All results below come from a machine-learned surrogate that estimates what the named method would give; none is a calculation or measurement. Some random noise has been added.

Estimated attachment energy (one extra neutral interstitial joining a neutral cluster, positive if bound) for interstitial N held at the vacancy-dopant cluster Se2V in silicon-I (ML-estimated DFT-HSE06): 3.1 eV.
Our ML-estimated DFT-HSE06 estimate of the total neutral-cluster binding energy for the vacancy-centred Sb3SeV cluster in Ge (germanium) is 6.8 eV.
At the ML-estimated DFT-HSE06 level, the binding energy Eb (neutral defects, energy released on pairing) for an Al interstitial adjacent to substitutional vanadium on the Si site in zinc-blende Si0.5Ge0.5 (atomically ordered alloy) is about 1.75 eV.
The complex binding energy (positive means attraction) for neutral pair from neutral constituents that ML-estimated DFT-HSE06 assigns to a Re substitutional on Ge complexed with a Nb interstitial defect (Re_Ge–Nbᵢ) in zinc-blende Si₀.₅Ge₀.₅ (an ordered alloy) is 1.8 eV.
In this work, the interfacial work of separation for Pb(111) on Ti-terminated Ti5Si3(10-11) (Mn5Si3 structure) with 5.7 H atoms per square nanometre where the two meet (remark: not checked against measurements) at the ML-estimated DFT-r2SCAN level is about 1.2 J m⁻².
With exchange and correlation described by ML-estimated DFT-r2SCAN, the interface segregation energy for the Ga_Si substitutional defect at the junction of TiGe2 and Si(111) (remark: an idealized interface) is -1.1 eV.
What does ML-estimated r²SCAN+rVV10 give for the relaxed work of adhesion of AlF3(01-12) (rhombohedral trifluoride structure) covered first with 5.2e14 F atoms per square centimetre and then with Zn(0001) (remark: this method failed a lab check: a work of adhesion's change between two substrates)? about 1.1 J m⁻².
ML-estimated DFT-HSE06 predicts the pairing energy for neutral defects (positive = bound) for vanadium on Ga's site next to interstitial vanadium in zinc-blende GaSb (F-43m) to be 2.4 eV.
With ML-estimated DFT-HSE06, the attachment energy (one extra neutral interstitial joining a neutral cluster, positive if bound) for one Pt atom in an interstitial position attached to the In4V complex in Si is 1.6 eV.
Estimated E$_{bind}$ (energy released on pairing) for neutral defects for a Bi-on-O substitution paired with a Se-on-O substitution in wurtzite BeO (ML-estimated DFT-HSE06): about 0.66 eV.
The energy of segregation (dopant at the optimal interface site minus dopant in the semiconductor) obtained with ML-estimated DFT-r2SCAN for the NbNi3/Si(100) interface with the Mn interstitial (remark: an idealized interface) is -1.7 eV.
The binding energy (positive if they attract) (between neutral defects) obtained with ML-estimated DFT-HSE06 for a substitutional barium atom complexed with an interstitial titanium atom in diamond-cubic Ge (#227) is 2.50 eV.
For a H atom occupying a Ge lattice site neighboring C at an interstitial site in zincblende SiGe (compositionally ordered alloy), the E$_{bind}$ (isolated defects minus complex) for neutral defects expected from ML-estimated DFT-HSE06 is 3.81 eV.
